Values estimated by a neural network for possibly hypothetical materials (not simulated directly)

Formula & Symmetry & Method & Q$_{LSP}$ (−ε′/ε″) at 633 nm \\
\hline
Al$_4$Au$_4$Pt$_5$ & I4/m, #87 & ML-r²SCAN & 0.42 \\